Values estimated by a neural network for possibly hypothetical materials (not first-principles results)

[ML-r2SCAN] orthorhombic lanthanum yttrium silicide (La3Y3Si4) [Amm2]: intrinsic resistivity at 300 K = 162 μΩ-cm
[ML-r2SCAN] (10-10) hexagonal intermetallic Ti2MnFe3 surface [P63/mmc]: specific surface energy = 2.49 J/m²
[ML-r2SCAN+rVV10] C3H8ClO6PZn [P21/c]: effective mass of holes = 9.9 m0
[ML-r2SCAN] crystalline ReN deposited on Al2O3 (remark: a learned potential made the glass; this method failed a lab check): effective work function of the metal on the dielectric = 4.75 eV
[ML-r2SCAN] (001) orthorhombic intermetallic Sc2Ni2In surface [Immm]: WF = 2.65 eV
[ML-HSE06] rhombohedral Ca2TiPoO6 [R3m]: static dielectric constant κ = 33.8
[ML-r2SCAN on a learned potential's paths] hexagonal V7Si6As8 [P6/m], migration of the As interstitial, path: the easiest: diffusion barrier = 0.61 eV
[ML-r2SCAN+rVV10 with HSE06 band edges] 1L BiOCl on a Pb (111) electrode (remark: this method failed a lab check): electron barrier height = -0.34 eV
[ML-HSE06+SOC] GaN–In0.0625Al0.625Ga0.3125N heterointerface, coherently strained to (0001)-oriented ZnO (remark: this method failed a lab check): valence-band offset (GaN minus In0.0625Al0.625Ga0.3125N) = 0.31 eV
[ML-r2SCAN+rVV10 with HSE06 band edges] Pt (001) on Y2SiO5 (001): electron barrier height = 4.09 eV
[ML-r2SCAN] Mn2ZnC [R-3m], (0001) surface: specific surface energy = 1.59 J/m²
[ML-r2SCAN] tetragonal In8Fe9Ni5Mo6Au10 [I4/mmm]: ΔH_f = -0.02 eV/atom
[ML-r2SCAN+rVV10 with HSE06 band edges] tetragonal ordered Mg0.5Cd0.5GeAs2 [I-4], Ag_i, in the growth that favours it most (remark: further charges may be stable): energy of defect formation with the Fermi level at the gap centre = 1.30 eV
[ML-r2SCAN] melt-quenched amorphous Si0.84Sc0.16O1.92 (remark: a learned potential made the glass): estimated gap with tail states = 4.58 eV
[ML-r2SCAN] melt-quenched amorphous Hf0.3Al0.29Ti0.25La0.16O1.775 (remark: a learned potential made the glass): static dielectric constant = 18.8
[ML-r2SCAN+rVV10] orthorhombic Ca2SnO4 (010)/tetragonal Cu2ZnSnSe4 (100) (remark: this method failed a lab check): work of separation (WoS) = 1.00 J/m²